Values estimated by a neural network for materials that may not exist (not simulated directly).

ML-r²SCAN+rVV10 with HSE06 band edges run on cubic SiC2N4 (110) with a monoclinic Ba2TiO4 (001) overlayer finished: band offset VBM(Ba2TiO4) − VBM(SiC2N4) = 0.86 eV
ML-r²SCAN+rVV10 with HSE06 band edges run on tetragonal LaOF (001) with a rhombohedral GeTe (11-20) overlayer finished: band offset VBM(GeTe) − VBM(LaOF) = 3.10 eV